Surrogate-model predictions

Calculations on the Ca₃VN₃(100) [Cmcm]/Ge₂Sb₂Te₅(0001) [P3̄m1] interface with ML-r²SCAN+rVV10 yield a work of separation W_sep of 0.77 J m⁻².
Calculations on the NdCd(100) [Pm3̄m]/MgGeN₂(010) [Pna2₁] interface with ML-r²SCAN+rVV10 (remark: this method failed a lab check: work of separation) yield a work of separation W_sep of 2.95 J m⁻².
With ML-r²SCAN+rVV10, we obtain for the TiRu(110) [Pm3̄m]/AlF₃(0001) [R3̄c] interface (remark: this method failed a lab check: work of separation) a work of separation W_sep of 1.52 J m⁻².
With ML-r²SCAN+rVV10, we obtain for the LaPd₃(100) [Pm3̄m]/FeCo(110) [Pm3̄m] interface a work of separation W_sep of 3.09 J m⁻².
With ML-r²SCAN+rVV10, we obtain for the Y₂C₃(100) [I4̄3d]/V₃B₂(100) [P4/mbm] interface a work of separation W_sep of 3.74 J m⁻².
Calculations on the AlN(101̄0) [P6₃mc]/ThSiO₄(110) [I4₁/amd] interface with ML-r²SCAN+rVV10 yield a work of separation W_sep of 1.63 J m⁻².
With ML-r²SCAN+rVV10, we obtain for P4/nmm HfSiS(001) on Cmc21 Ge2ON2(010) (remark: this method failed a lab check: work of separation) a work of separation W_sep of 0.47 J m⁻².
With ML-r²SCAN+rVV10, we obtain for the Pm(0001) [P6₃/mmc]/ZrRh₃(111) [Pm3̄m] interface a work of separation W_sep of 3.65 J m⁻².
Calculations on the MnPt(110) [P4/mmm]/Hf₂Ge(101) [I4/mcm] interface with ML-r²SCAN+rVV10 yield a work of separation W_sep of 3.47 J m⁻².
With ML-r²SCAN+rVV10, we obtain for Fd-3m PrPt2(110) on Ia-3 Ho2O3(110) (remark: this method failed a lab check: work of separation) a work of separation W_sep of 1.95 J m⁻².
Calculations on the RuO₂(110) [P4₂/mnm]/SnF₃(100) [Fm3̄m] interface with ML-r²SCAN+rVV10 (remark: this method failed a lab check: work of separation) yield a work of separation W_sep of 0.92 J m⁻².
Calculations on F-43m CdTe(110) on Fm-3m SnTe(110) with ML-r²SCAN+rVV10 yield a work of separation W_sep of 0.59 J m⁻².
Calculations on the NbN(101̄0) [P6̄m2]/W₂B(211) [I4/mcm] interface with ML-r²SCAN+rVV10 yield a work of separation W_sep of 3.24 J m⁻².
With ML-r²SCAN+rVV10, we obtain for the YSi₂(101̄0) [P6/mmm]/Ti₈C₅(011̄2) [R3̄m] interface a work of separation W_sep of 3.01 J m⁻².
With ML-r²SCAN+rVV10, we obtain for the CoO(100) [Fm3̄m]/CaB₂O₄(001) [Pbcn] interface a work of separation W_sep of 0.67 J m⁻².
With ML-r²SCAN+rVV10, we obtain for the Pt₂B(101̄0) [P6₃/mmc]/SrHg(100) [Pm3̄m] interface a work of separation W_sep of 2.64 J m⁻².